ML estimates for possibly hypothetical materials (not calculations).

ML-HSE run on orthorhombic Sr3Pd2O5 (space group Immm) finished: predicted bandgap energy = 1.74 eV
ML-r²SCAN run on I dissolved in W at 600 K finished: free energy change per solute atom on segregation from the bulk to grain boundaries = -2.36 eV